## magnesium silicon arsenide (MgSiAs2) (space group I-42d)
ML-r²SCAN results
mean linear thermal expansion at 300 K: 5.0 ppm/K

## nickel monoselenide (NiSe) (space group Fm-3m)
ML-r2SCAN, quasi-harmonic to first order results
mean linear thermal expansion at 300 K by r2SCAN: 12.7 10⁻⁶/K

## samarium triformate (Sm(HCO2)3) (space group Cm)
ML-r²SCAN results
mean linear thermal expansion at 300 K: 10.1 ppm/K

## Zr5NbIn12 (space group C2/m)
ML-r2SCAN, quasi-harmonic to first order results
mean linear thermal expansion at 300 K by r2SCAN: 12.0 10⁻⁶/K